Estimates, from a fitted model

Columns: ML-estimated Poisson's ratio ν; ML-estimated coefficient of thermal conductivity [W/(m K)]; ML-estimated Debye temperature Θ_D [K]; ML-estimated Young modulus [GPa]
AgBi2 | 0.38 14.4 131 42.3
Mg0.3Cu0.7O | 0.26 6.0 455 149
CrCoCu | 0.29 26.7 441 208
Ca3.35Pr0.66Bi2.94Si0.06 | 0.24 1.00 193 59
InLa | 0.32 13.2 184 56
Ba3GeMo3O14 | 0.31 2.17 314 75
Sr3ZrSi2O9 | 0.26 2.14 498 147
BaGd2Bi2O7 | 0.29 1.04 295 113